Predictions of a model fitted to DFT for possibly hypothetical materials (not calculations):

ML-DFT (r2SCAN) gives V9Fe3Ni2Pt4 [P4/mmm] an imaginary part of the dielectric constant due to interband transitions at 1.25 eV of 40.2.